Properties predicted by machine learning for materials that may not exist (not calculations):

Formula & Space group & System & Method & O adsorption energy (RPBE) [eV] \\
\hline
BeFe2(SeO4)4 & P-1 & (001) surface & ML-RPBE & 3.74 \\